Estimated by a model fitted to DFT

| compound | system | functional | remark | +2/+1 charge-state transition energy above the VBM [eV] |
|---|---|---|---|---|
| monoclinic HfO2 | B_Hf-V_O pair | ML-estimated HSE06 | shallow levels aren't counted | 0.63 |